Predictions of a model fitted to DFT for possibly hypothetical materials (not simulated directly)

Formula	Space group	Case	Theory	Remark	Result
Ca3Al2Cr3O12	Ia-3d, No. 230	-	ML-HSE06 hybrid DFT	-	predicted band gap E_g 2.32 eV
LaTmO2Te	P3m1, No. 156	-	ML-HSE06 hybrid DFT	-	formation enthalpy -3.11 eV per atom
a-(P2O5)0.55(SiO2)0.45	-	-	ML-r2SCAN meta-GGA	a learned potential made the glass	zero-frequency dielectric constant 4.67
SrWON2	Amm2	V on Sr's site, in the growth that favours it most	ML-r2SCAN with HSE06 band edges	further charges may be stable	midgap formation energy 2.00 eV